These calculated values have been blurred a little, so none is exact

approximate HSE06 predicts that a scandium-for-hafnium substitution adjacent to a silicon-for-hafnium substitution in HfZrO<sub>4</sub> (hafnium zirconium oxide) in Pc, no. 7 (an ordered alloy) (remark: some electrons of Sc_Hf–Si_Hf(-2) may be the host's own) has a trap level E<sub>t</sub> − E<sub>v</sub> (−/2−) of 4.69 eV.

approximate HSE06 predicts that a carbon-for-silicon substitution adjacent to a tin-for-silicon substitution in alpha-quartz SiO<sub>2</sub> (remark: the host may rearrange around C_Si–Sn_Si(-2)) has a binding energy E<sub>b</sub> (C<sub>Si</sub><sup>0</sup> + Sn<sub>Si</sub><sup>-</sup> + e⁻ -> (C<sub>Si</sub>–Sn<sub>Si</sub>)<sup>2-</sup>, energy cost of separating the pair) of 3.35 eV.

approximate r2SCAN predicts that interstitial carbon diffusion in wurtzite ZnO (4+ charge state) has an energy barrier for migration within the (0 0 1) plane of 1.81 eV.

approximate HSE06 predicts that a silicon-for-gallium substitution adjacent to a nitrogen vacancy in wurtzite GaN in P6<sub>3</sub>mc, no. 186 has a binding energy E<sub>b</sub> (neutral pair from neutral constituents, energy cost of separating the pair) of 0.07 eV.

approximate HSE06 predicts that an oxygen vacancy adjacent to an oxygen vacancy in cuprite (Cu<sub>2</sub>O) has a trap level E<sub>t</sub> − E<sub>v</sub> (0/−) of 1.59 eV.

approximate HSE06 predicts that a tin-for-hafnium substitution adjacent to a fluorine interstitial defect in monoclinic HfO<sub>2</sub> (remark: Sn_Hf–F_i(+1) can rearrange into a lower defect; Sn_Hf–F_i(+1) is lower with its parts further apart; Sn_Hf–F_i can rearrange into a lower defect; F_i(+1) can rearrange into a lower defect; F_i can rearrange into a lower defect) has a binding energy E<sub>b</sub> (Sn<sub>Hf</sub><sup>0</sup> + F<sub>i</sub><sup>+</sup> -> (Sn<sub>Hf</sub>–F<sub>i</sub>)<sup>+</sup>, energy cost of separating the pair) of 0.76 eV.

approximate HSE06 gives gallium on the zinc site adjacent to zinc on the gallium site in InGaZnO<sub>4</sub> (indium gallium zinc oxide) in P2/m, no. 10 (an ordered alloy) a trap level E<sub>t</sub> − E<sub>v</sub> (+/0) of -0.05 eV.

approximate HSE06 gives a fluorine-for-oxygen substitution adjacent to a silicon vacancy in Hf1 O4 Si1 in I4<sub>1</sub>/amd, no. 141 (remark: the host may rearrange around F_O–v_Si(0); F_O–v_Si can rearrange into a lower defect; v_Si(0) can rearrange into a lower defect; v_Si can rearrange into a lower defect) a binding energy E<sub>b</sub> (neutral pair from neutral constituents, energy cost of separating the pair) of 6.74 eV.

approximate HSE06 gives a silicon-for-yttrium substitution adjacent to an oxygen vacancy in cubic Y<sub>2</sub>O<sub>3</sub> a binding energy E<sub>b</sub> (neutral pair from neutral constituents, energy cost of separating the pair) of 0.89 eV.

approximate HSE06 gives As on Si's site next to interstitial O in diamond cubic Si in Fd-3m a binding energy E<sub>b</sub> (Fermi energy at the conduction band edge, energy cost of separating the pair) of 0.26 eV.

approximate HSE06 gives a tantalum-for-zirconium substitution adjacent to an oxygen vacancy in monoclinic ZrO<sub>2</sub> a trap depth E<sub>c</sub> − E<sub>t</sub> (3+/2+) of 1.47 eV.

approximate HSE06 predicts that a phosphorus-for-silicon substitution adjacent to a carbon vacancy in 4H-SiC has a trap level E<sub>t</sub> − E<sub>v</sub> (3+/2+) of 0.38 eV.

approximate HSE06 predicts that a tellurium vacancy adjacent to a tellurium vacancy in zinc blende CdTe has a binding energy E<sub>b</sub> (neutral pair from neutral constituents, energy cost of separating the pair) of 0.23 eV.

approximate HSE06 gives an aluminum-for-lanthanum substitution adjacent to a native oxygen interstitial in hexagonal La<sub>2</sub>O<sub>3</sub> a trap depth E<sub>c</sub> − E<sub>t</sub> (+/0) of 4.62 eV.

approximate HSE06 gives a phosphorus-for-sulfur substitution adjacent to a molybdenum vacancy in 2H-MoS<sub>2</sub> (remark: P_S–v_Mo(0) can rearrange into a lower defect; P_S–v_Mo(-1) can rearrange into a lower defect; P_S–v_Mo can rearrange into a lower defect) a trap level E<sub>t</sub> − E<sub>v</sub> (0/−) of -0.46 eV.

approximate r2SCAN predicts that interstitial sodium diffusion in garnet Y<sub>3</sub>Al<sub>5</sub>O<sub>12</sub> (1+ charge state) has a migration energy (E<sub>m</sub>) parallel to [1 -1 1] of 0.55 eV.